Task: estimate the ML-r2SCAN result for Sr2BaWO6 (P21/c) (T = 300 K).
Answer: median lifetime of heat-carrying phonons 4 ps

Task: estimate the ML-r2SCAN result for Sr2AlPaO6 (P21/c) (at 300 K).
Answer: median lifetime of heat-carrying phonons 5 ps

Task: estimate the ML-r2SCAN result for Zn3Be2O5 (P3) (T = 300 K).
Answer: median lifetime of heat-carrying phonons 34 ps

Q: What does ML-r2SCAN+U give for La2WO6 (P-3) (at 300 K)?
A: The median lifetime of heat-carrying phonons is 8 ps.

Q: What does ML-r2SCAN+U give for CsCrNiPb2F12 (Imma) (T = 300 K)?
A: The median lifetime of heat-carrying phonons is 1.5 ps.

Q: What does ML-r2SCAN+rVV10 give for EuI2 (Pbca) (at 300 K)?
A: The median lifetime of heat-carrying phonons is 9 ps.

Task: estimate the ML-r2SCAN result for Sm(SeO3)Br (Pnma) (T = 300 K).
Answer: median lifetime of heat-carrying phonons 5 ps

Q: What does ML-r2SCAN give for HfSi2O6 (P-6m2) (T = 300 K)?
A: The median lifetime of heat-carrying phonons is 15 ps.

Q: What does ML-r2SCAN give for ZnCdF4 (I4/mcm) (at 300 K)?
A: The median lifetime of heat-carrying phonons is 5 ps.

Task: estimate the ML-r2SCAN result for CdGa2O4 (Fd-3m) (T = 300 K).
Answer: median lifetime of heat-carrying phonons 20 ps

Q: What does ML-r2SCAN give for Li3OCl (Pm-3m) (at 300 K)?
A: The median lifetime of heat-carrying phonons is 1.8 ps.

Q: What does ML-r2SCAN give for Ca2CdWO6 (P21/c) (T = 300 K)?
A: The median lifetime of heat-carrying phonons is 7 ps.

Task: estimate the ML-r2SCAN+rVV10 result for KIn3Se4 (I422) (at 300 K).
Answer: median lifetime of heat-carrying phonons 4 ps

Q: What does ML-r2SCAN+rVV10 give for AgCa4O4Cl (Pbcm) (T = 300 K)?
A: The median lifetime of heat-carrying phonons is 2.6 ps.

Task: estimate the ML-r2SCAN+U result for Ca3ErO6 (Cmc21) (T = 300 K).
Answer: median lifetime of heat-carrying phonons 7 ps

Q: What does ML-r2SCAN give for Zn2SnPdO6 (R3) (T = 300 K)?
A: The median lifetime of heat-carrying phonons is 18 ps.

Q: What does ML-r2SCAN+rVV10 give for ZrGeTeSe6 (P-4m2) (T = 300 K)?
A: The median lifetime of heat-carrying phonons is 10 ps.

Task: estimate the ML-r2SCAN+rVV10 result for RaMgSbF (P4/nmm) (at 300 K).
Answer: median lifetime of heat-carrying phonons 17 ps

Task: estimate the ML-r2SCAN result for Sc2NiB8O16 (P21/c) (T = 300 K).
Answer: median lifetime of heat-carrying phonons 9 ps

Task: estimate the ML-r2SCAN+rVV10 result for BaCaAl4Se8 (P3m1) (at 300 K).
Answer: median lifetime of heat-carrying phonons 6 ps

Q: What does ML-r2SCAN give for BaZnSnS4 (Ama2) (at 300 K)?
A: The median lifetime of heat-carrying phonons is 21 ps.

Task: estimate the ML-r2SCAN result for Ag2HgSnTeS3 (Cm) (at 300 K).
Answer: median lifetime of heat-carrying phonons 3.4 ps

Task: estimate the ML-r2SCAN result for UH8C6O6 (P-1) (T = 300 K).
Answer: median lifetime of heat-carrying phonons 6 ps

Task: estimate the ML-r2SCAN+U result for Dy2Ni2O7 (Fd-3m) (T = 300 K).
Answer: median lifetime of heat-carrying phonons 25 ps